Output of a DFT surrogate for known or invented materials

Calculations on monoclinic Mn1 Sb1 Te4 (No. 12) with ML-r2SCAN+rVV10 yield an interband contribution to ε_2 at 1.25 eV of 21.9.
Calculations on ThNiAs2 (Cmcm) with ML-DFT (r2SCAN) yield an interband contribution to ε_2 at 1.25 eV of 21.1.
Calculations on TiAl3Ag18Pd6Au4 (Pmm2) with ML-DFT (r2SCAN) yield an interband contribution to ε_2 at 1.25 eV of 28.4.
With ML-DFT (r2SCAN), we obtain for rhombohedral Co1 Cu6 Pd4 Pt4 (No. 160) an interband contribution to ε_2 at 1.25 eV of 37.2.
Calculations on trigonal Au8 Ge2 La3 Pb3 Sb2 (No. 157) with ML-DFT (r2SCAN) yield an interband contribution to ε_2 at 1.25 eV of 31.8.
With ML-DFT (r2SCAN), we obtain for monoclinic Ba2 Co2 Sn1 (No. 15) an interband contribution to ε_2 at 1.25 eV of 22.1.
With ML-DFT (r2SCAN), we obtain for MgAg19 (P4/mmm) an interband contribution to ε_2 at 1.25 eV of 1.70.
Calculations on BiO3 (R-3c) with ML-DFT (r2SCAN) yield an interband contribution to ε_2 at 1.25 eV of 3.74.
Calculations on orthorhombic Sb8 Te8 Ti7 V1 (No. 46) with ML-DFT (r2SCAN) yield an interband contribution to ε_2 at 1.25 eV of 20.8.
With ML-DFT (r2SCAN), we obtain for CaLaV2Ni4Ge8 (R3m) an interband contribution to ε_2 at 1.25 eV of 28.9.
Calculations on orthorhombic Fe6 Sr5 W1 (No. 65) with ML-DFT (r2SCAN) yield an interband contribution to ε_2 at 1.25 eV of 19.8.
Calculations on monoclinic Ba2 In3 Ir2 Pt1 (No. 8) with ML-DFT (r2SCAN) yield an interband contribution to ε_2 at 1.25 eV of 23.8.
With ML-DFT (r2SCAN), we obtain for monoclinic Hf1 N5 Ti5 (No. 12) an interband contribution to ε_2 at 1.25 eV of 33.4.
With ML-DFT (r2SCAN), we obtain for HfCuP2 (P4/nmm) an interband contribution to ε_2 at 1.25 eV of 21.6.
With ML-DFT (r2SCAN), we obtain for rhombohedral Ge1 Sc2 Se1 (No. 166) an interband contribution to ε_2 at 1.25 eV of 17.1.
With ML-DFT (r2SCAN), we obtain for Hf3Nb5Zn6Bi2MoRh (Pmm2) an interband contribution to ε_2 at 1.25 eV of 35.1.
With ML-DFT (r2SCAN), we obtain for orthorhombic Sc6 Te2 Zn1 (No. 62) an interband contribution to ε_2 at 1.25 eV of 24.8.
With ML-DFT (r2SCAN), we obtain for tetragonal As3 Ga1 Ir4 Sr2 (No. 115) an interband contribution to ε_2 at 1.25 eV of 27.6.
With ML-DFT (r2SCAN), we obtain for WN (Fm-3m) an interband contribution to ε_2 at 1.25 eV of 24.2.
With ML-DFT (r2SCAN), we obtain for orthorhombic Mn3 Mo1 V4 (No. 47) an interband contribution to ε_2 at 1.25 eV of 30.5.
With ML-r2SCAN+rVV10, we obtain for La6Bi5Te (C2/m) an interband contribution to ε_2 at 1.25 eV of 4.71.
With ML-DFT (r2SCAN), we obtain for La2PdGa (P21/m) an interband contribution to ε_2 at 1.25 eV of 28.7.
Calculations on monoclinic Al3 Cr1 Fe12 Sb3 (No. 8) with ML-DFT (r2SCAN) yield an interband contribution to ε_2 at 1.25 eV of 31.8.
With ML-DFT (r2SCAN), we obtain for Mg3Sc2Cu4Au20 (R3m) an interband contribution to ε_2 at 1.25 eV of 22.4.
With ML-DFT (r2SCAN), we obtain for orthorhombic Mg4 Sn3 (No. 71) an interband contribution to ε_2 at 1.25 eV of 16.5.
With ML-DFT (r2SCAN), we obtain for tetragonal Ag1 In2 Sc1 (No. 139) an interband contribution to ε_2 at 1.25 eV of 39.8.
Calculations on rhombohedral Ge1 Pd8 S3 Se4 (No. 166) with ML-DFT (r2SCAN) yield an interband contribution to ε_2 at 1.25 eV of 22.9.
Calculations on rhombohedral Ir8 Si1 Sn3 Sr8 (No. 160) with ML-DFT (r2SCAN) yield an interband contribution to ε_2 at 1.25 eV of 20.1.
Calculations on orthorhombic Mn1 Os1 Pt1 Zn1 (No. 47) with ML-DFT (r2SCAN) yield an interband contribution to ε_2 at 1.25 eV of 37.6.
With ML-DFT (r2SCAN), we obtain for monoclinic Mg9 Pd3 Y1 (No. 12) an interband contribution to ε_2 at 1.25 eV of 22.6.
Calculations on cubic Ag2 Ga1 Ge10 Sc18 Si5 (No. 216) with ML-DFT (r2SCAN) yield an interband contribution to ε_2 at 1.25 eV of 24.7.
With ML-DFT (r2SCAN), we obtain for orthorhombic Ag8 Ge4 Mn6 Rh3 (No. 62) an interband contribution to ε_2 at 1.25 eV of 30.2.